1. SrAg2SnSeS3 (space group P1, no. 1): ML-r2SCAN+rVV10 estimated energy gap 0.50 eV
2. Sr2Ra2SbAsO (space group I4mm, no. 107): ML-r2SCAN and r2SCAN+rVV10 ε_inf 7.39
3. glassy Ge0.55Te0.45: ML-r2SCAN+D3 (remark: a learned potential made the glass) energy of formation per atom 0.07 eV per atom
4. ScIn5S4 (space group C2/m, no. 12): ML-r2SCAN+rVV10 formation energy -0.84 eV per atom